Within ML-RPBE, a (100)-oriented surface of LiGe2P3 in No. 36 is found to have an adsorption energy of CO by RPBE of -0.14 eV.
Within ML-r²SCAN, the (211) surface of Ni5CaSe2 in I4/mmm is found to have an adsorption energy of O by r2SCAN of -0.22 eV.
A (021)-oriented surface of NbWSi4 in No. 12 was studied in ML-RPBE, where its adsorption energy of O by RPBE equals -0.76 eV.
A (112)-oriented surface of NdFeSi2 in No. 63 was studied in ML-RPBE, where its adsorption energy of CO by RPBE equals -1.57 eV.
Within an ML model of the study of adsorption in HSE06 (starting from r2SCAN's structures), a (20-1)-oriented surface of Ti5MnC3 in No. 12 is found to have an adsorption energy of OH by HSE06 of -2.26 eV.
A (310)-oriented surface of BaIrAl3 in No. 221 was studied in ML-RPBE, where its adsorption energy of H by RPBE equals -0.50 eV.
A (20-1)-oriented surface of Sr3As8Te3 in No. 12 was studied in ML-RPBE, where its adsorption energy of H by RPBE equals 0.44 eV.
A (0001)-oriented surface of Zr3SnB5 in No. 162 was studied in an ML model of the study of adsorption in HSE06 (starting from r2SCAN's structures), where its adsorption energy of O by HSE06 equals 0.96 eV.
Within ML-r²SCAN, the (20-1) surface of Ti2FeSi2 in C2/m is found to have an adsorption energy of OH by r2SCAN of -1.44 eV.
Within ML-RPBE, a (0001)-oriented surface of Ag4CdAl3 in No. 156 is found to have an adsorption energy of Cl by RPBE of -0.62 eV.
A (111)-oriented surface of MnIr3 in No. 221 was studied in ML-RPBE, where its adsorption energy of OH by RPBE equals 0.25 eV.
A (001)-oriented surface of TiNi2Si2 in No. 139 was studied in ML-r²SCAN, where its adsorption energy of H by r2SCAN equals -0.46 eV.